Machine-learning estimates for materials that may not exist (not first-principles results):

ML-r2SCAN meta-GGA predicts that W2CuSn (P4/mmm) has an interband ε2 at 2 eV of 22.1.
ML-r2SCAN meta-GGA predicts that ScMgPt4Sn2 (R-3m) has an interband ε2 at 2 eV of 11.9.
ML-r2SCAN meta-GGA gives VPt2Ge2B (Pmc2_1) an interband ε2 at 2 eV of 22.7.
ML-r2SCAN meta-GGA predicts that Mg5Ti2Ga5 (C2/m) has an interband ε2 at 2 eV of 27.3.
ML-r2SCAN meta-GGA predicts that Au2Zn3 (Fdd2) has an interband ε2 at 2 eV of 28.5.
ML-r2SCAN meta-GGA predicts that Zr3AlAs2 (Immm) has an interband ε2 at 2 eV of 17.4.
ML-r2SCAN meta-GGA gives Ta2Co3Zn (P-3m1) an interband ε2 at 2 eV of 22.9.
ML-r2SCAN meta-GGA gives ScPt2Al (Pnma) an interband ε2 at 2 eV of 20.4.